Estimates for ideal, clean interfaces

| Formula | Theory | Remark | Work of separation (WoS) [J/m2] |
|---|---|---|---|
| Li(110) on TiO2(110) (rutile structure) | ML-estimated r2SCAN+rVV10 | this method failed a lab check: a work of adhesion's change between two substrates | 2.45 |